Compound & Symmetry & System & Functional & Remark & Result \\
\hline
LaPO$_{4}$(010)–Ag(001) interface & - & - & ML-r2SCAN+rVV10 with HSE06 band edges & - & E$_{c}$ − E$_{F}$ at the interface 3.41 eV \\
Ge1 Rh3 Sc4 & Cmcm & - & ML-r²SCAN & - & estimated electronic band gap 0.00 eV \\
CdTa2F11 & Ibam & - & ML-r²SCAN & - & plasma frequency 0.60 eV \\
amorphous Al70W19Zn11 oxide & - & - & ML-r2SCAN+rVV10 & a learned potential made the glass & energy of formation from the elements -2.81 eV per atom \\
β-In0.5Ga1.5O3/β-In0.25Ga1.75O3 on β-Ga2O3(010) & - & - & an ML model of a dielectric-dependent hybrid with spin–orbit coupling & this method failed a lab check & E$_{c}$(β-In$_{0.25}$Ga$_{1.75}$O$_{3}$) - E$_{c}$(β-In$_{0.5}$Ga$_{1.5}$O$_{3}$) 0.27 eV \\
Bi2 F8 Li1 Na1 & Cmcm & - & ML-HSE & - & electronic dielectric constant 2.68 \\
Al2 C7 Ti5 & P$\bar{1}$ & - & ML-r²SCAN & - & estimated electronic band gap 0.00 eV \\
As12 Ba1 O22 Sr1 Ti1 & P$\bar{1}$ & As and Ti on each other's sites, charge: 0 & ML-r²SCAN & - & E$_{f}$ (close antisite pair) 1.03 eV \\
Mg5 Nb1 & P4/mmm & - & ML-r²SCAN & - & elastic shear modulus 31.4 GPa \\
Fm$\bar{3}$m LiF(100) with a Fm$\bar{3}$m NbC(100) overlayer & - & - & ML-r2SCAN+rVV10 & this method failed a lab check & work of interfacial separation 0.46 J m⁻² \\
(110) Ge1 Pt1 Si2 Sr1 surface & I4mm & - & ML-r²SCAN & - & work function Φ 3.77 eV \\
(210) Nb6 Ru1 Zn1 surface & Pm$\bar{3}$ & - & ML-r²SCAN & - & work function Φ 4.07 eV \\
Cu1 F4 Tl2 & I4/mmm & - & ML-r²SCAN & without LO-TO splitting & ω$_{max}$(Γ) 422 cm-1 \\
amorphous Hf46Sr28B26 oxynitride with 23% N & - & - & ML-r2SCAN+rVV10 & a learned potential made the glass & Young's modulus E 87 GPa \\
(0001) Al1 Si1 Te3 surface & P$\bar{3}$1m & - & ML-r2SCAN+rVV10 & - & surface energy σ 0.13 J m⁻² \\
Ba3 Ir1 O6 Sc1 & R$\bar{3}$c & absolute temperature 300 K & ML-r²SCAN & - & κ$_{L}$ (isotopically pure) 6.2 W/(m K) \\
Pt2 Se6 Sn1 & C2/m & P$_\text{Se}$ defect & ML-HSE & further charges may be stable & (0/−1) defect level above the top of the valence band 0.31 eV \\
AlN/1L MoS$_{2}$ interface & - & - & ML-r2SCAN with hybrid band edges & a learned potential made the glass; this method failed a lab check & E$_{c}$(AlN) - E$_{c}$(MoS$_{2}$) 1.45 eV \\
AlSb/In0.0625Al0.6875Ga0.25Sb on InAs(110) & - & - & ML-HSE06 with spin–orbit coupling & this method failed a lab check & E$_{c}$(In$_{0.0625}$Al$_{0.6875}$Ga$_{0.25}$Sb) - E$_{c}$(AlSb) -0.01 eV \\
Al$_{x}$Ga$_{1-x}$Sb (x = 0.8125)–Si$_{0.25}$Ge$_{0.6875}$Sn$_{0.0625}$ heterointerface grown on InAs(001) & - & - & ML-HSE06 with spin–orbit coupling & this method failed a lab check & E$_{v}$(Al$_{0.8125}$Ga$_{0.1875}$Sb) - E$_{v}$(Si$_{0.25}$Ge$_{0.6875}$Sn$_{0.0625}$) -0.41 eV \\
Ag9 Ba1 Ca2 & R$\bar{3}$m & - & ML-r²SCAN & - & estimated electronic band gap 0.00 eV \\
(110) Mg1 Sc6 Zn5 surface & Immm & - & ML-GGA-PBEsol & - & work function Φ 3.65 eV \\
Cd1 Cu1 In1 Se4 Sn1 & I$\bar{4}$ & Cd$_\text{In}$ defect, in the growth environment that most promotes this defect & ML-r2SCAN+rVV10 with HSE06 band edges & further charges may be stable & defect formation energy at mid-gap 0.09 eV \\
F6 Hg1 Mg2 & P$\bar{3}$1m & - & ML-G0W0 with spin-orbit coupling & - & estimated electronic band gap 6.98 eV \\